Learned estimates of DFT results (not simulated directly).

Crystal	Symmetry	System	Theory	Remark	Result
GdTa3N6	P21/m	(10-1) surface, from the bulk band edges	ML-HSE06	-	E_vac − E_VBM 5.33 eV
TiV/a-SiO2	-	-	ML-r2SCAN	a learned potential made the glass	work of separation with slabs frozen at the interface geometry 3.12 J/m2
GaAsO3	R-3	-	ML-r2SCAN+rVV10	-	Tr(κL)/3 of the isotopically pure material at 300 K (BTE, r2SCAN functional) 19.5 W/m·K
In3P5	Pnnm	-	ML-r2SCAN	-	predicted Eg 0.64 eV
Sn3Pb/a-HfSiO4	-	-	ML-r2SCAN	a learned potential made the glass	work of separation with slabs frozen at the interface geometry 0.22 J/m2
a-CuNiB (atomic ratio Cu:Ni:B = 45:41:14)	-	-	ML-r2SCAN	a learned potential made the glass	formation energy per atom (E_form) 0.02 eV atom⁻¹
melt-quenched amorphous WAlCN (atomic ratio W:Al:C:N = 42:36:15:7, 2.214 g/cc)	-	-	ML-r2SCAN	a learned potential made the glass	total dielectric constant (electronic + ionic) 16.5
Os (0001) on BaO (001) (rock salt type)	-	-	ML-r2SCAN+rVV10 with HSE06 band edges	-	n-type Schottky barrier height 1.96 eV